formula & space group & method & reflectance at 650 nm [%] \\
\hline
rhombohedral La₈Ge₃S₅ & #166 & ML-r2SCAN+rVV10 & 31.1 \\
SrCuTe3 & Cmmm & ML-r2SCAN & 53.8 \\
tetragonal Al₂SbIr₂PdO₁₂ & #123 & ML-r2SCAN & 19.1 \\
ZnAlSn & F-43m & ML-r2SCAN & 82.2 \\
MgZrCoTc & F-43m & ML-r2SCAN & 52.6 \\
orthorhombic Ba₃Ir₄Sn₄ & #71 & ML-r2SCAN & 53.2 \\
rhombohedral Mg₇Tl₃In₂Pd₁₂ & #160 & ML-r2SCAN & 69.6 \\
cubic HoTa₁₂ & #225 & ML-r2SCAN & 57.2 \\
rhombohedral Sc₂₇Cu₂Ni₁₂ & #148 & ML-r2SCAN & 53.5 \\
tetragonal ordered BaZn₂In₁.₅Al₀.₅ & #115 & ML-r2SCAN & 55.0 \\
trigonal Ti₄NbCo₄Si₄ & #164 & ML-r2SCAN & 53.6 \\
tetragonal LuSc₃Si₆Ni₉ & #125 & ML-r2SCAN & 50.4 \\
monoclinic Y₅Co₃Bi₄ & #12 & ML-r2SCAN+rVV10 & 44.6 \\
Ta2Rh2Au & P4/mbm & ML-r2SCAN & 48.9 \\
orthorhombic Nb₆W₅Ga & #71 & ML-r2SCAN & 62.4 \\
HfIr6InB & P4/mmm & ML-r2SCAN & 47.5 \\
rhombohedral Y₃Ni₂Al₇ & #166 & ML-r2SCAN & 51.4 \\
HfCo4Sn3 & I4/mmm & ML-r2SCAN & 50.3 \\
La6Ti3Sn3As8 & P-6m2 & ML-r2SCAN & 42.8 \\
orthorhombic NiPd₅Al₂ & #55 & ML-r2SCAN & 64.3 \\
rhombohedral Mg₂Al₃ZnAs₂Rh₄ & #160 & ML-r2SCAN & 52.4 \\
rhombohedral ZrSc₅Zn₃FePd₁₂ & #160 & ML-r2SCAN & 53.5 \\
rhombohedral La₃Ir₇Au₂ & #166 & ML-r2SCAN & 65.1 \\
rhombohedral Ba₃Zn₉AsPd₁₀ & #160 & ML-r2SCAN & 58.2 \\
orthorhombic SrMgSi₂ & #62 & ML-r2SCAN & 40.2 \\
orthorhombic ZrNiCu & #51 & ML-r2SCAN & 53.8 \\
trigonal Ca₅Ge₂P₂PdRhAu₆ & #156 & ML-r2SCAN & 46.3 \\
orthorhombic MgZrZn₄ & #47 & ML-r2SCAN & 55.9 \\
monoclinic Pt₆Au₂In & #12 & ML-r2SCAN & 68.8 \\
Zr2NiAl5 & Pbam & ML-r2SCAN & 49.6 \\
CaZr8Si16Ni2B & I4mm & ML-r2SCAN & 53.8 \\
Sc2SiAgO & P4/mmm & ML-r2SCAN & 45.6 \\